These calculated values have been blurred a little, so none is exact.

This section concerns the trigonal Ge₂Sb₂Te₅ (0001)/orthorhombic GeSe (001) interface, whose CBO (Ge₂Sb₂Te₅ relative to GeSe) in approximate r2SCAN+rVV10 with HSE06 band edges is about -0.65 eV.
[approximate r2SCAN+rVV10 with HSE06 band edges] The CBO (CdGeAs₂ relative to AgIn₅Se₈) for the tetragonal CdGeAs₂ (100)/tetragonal AgIn₅Se₈ (001) interface is 1.57 eV.
In the approximate r2SCAN+rVV10 with HSE06 band edges description of P-4m2 AlInP2(100) [zincblende (110)] on F-43m ZnSe(110), the CBO (AlInP₂ relative to ZnSe) is about 0.27 eV.
For the cubic BP (110)/tetragonal SrAu₂O₄ (112) interface, the CBO (BP relative to SrAu₂O₄) at the approximate r2SCAN+rVV10 with HSE06 band edges level of theory is about -1.34 eV.
For the CBO (La₂O₃ relative to Bi₄O₇) for the trigonal La₂O₃ (0001)/triclinic Bi₄O₇ (010) interface, the approximate r2SCAN+rVV10 with HSE06 band edges value is 3.1 eV.
The approximate r2SCAN+rVV10 with HSE06 band edges functional places the CBO (BeS relative to Pb₃O₄) for the cubic BeS (110)/orthorhombic Pb₃O₄ (100) interface at about 2.3 eV.
The approximate r2SCAN+rVV10 with HSE06 band edges functional places the CBO (BN relative to ZnS) for the hexagonal BN (0001)/cubic ZnS (110) interface at about 1.79 eV.
Question: For the cubic ZrO₂ (111)/rhombohedral Sb₂TeSe₂ (0001) interface, what is the CBO (ZrO₂ relative to Sb₂TeSe₂) in approximate r2SCAN+rVV10 with HSE06 band edges? Answer: about 1.80 eV.
